Estimates, from a fitted model

Columns: ML-estimated highest phonon frequency [meV]; ML-estimated bulk modulus B [gigapascals]; ML-estimated formation enthalpy [eV/atom]
MgO3Y | 81 150 -3.32
Be3MoN4 | 130 180 -0.87
Na2Mn3GaO8 | 85 100 -2.04
BAlCr2 | 91 180 -0.30
BiTeF | 28 36 -1.13
BaLaTlSe3 | 22 34 -1.80
La2Zr2Se2O5 | 75 110 -3.38
Cu1.92Ag0.08MnGeSe4 | 35 62 -0.42
Ba2CoSO6 | 130 76 -2.42
Dy2MnCoO6 | 79 180 -2.85
CO1.8I0.2 | 270 10 -1.05
Rb2NaCo3NiF12 | 69 59 -2.58
EuInO3 | 75 170 -2.72
LiEuO2 | 66 110 -2.95
ZnRu3O6 | 86 230 -1.18
CeFeSbO | 54 79 -1.79
NaNiC2 | 220 60 0.14
B4CoF3O6Rb | 180 57 -2.63
Mg2As1.29P0.71O7 | 140 110 -2.45
Ag2HgMo3Br4O9 | 110 31 -1.31
Na3PO4 (tribasic sodium phosphate) | 140 55 -2.51
F0.1LaPt0.9Sb | 24 100 -1.36
Li6ZrO5 | 85 90 -2.58
Sr2CdMoO6 [P2_1/c, #14] | 99 130 -2.50